orthorhombic Mg2ZnO3 (Imm2), 300 K by ML-r²SCAN -> Λ_median of heat-carrying phonons 99 nm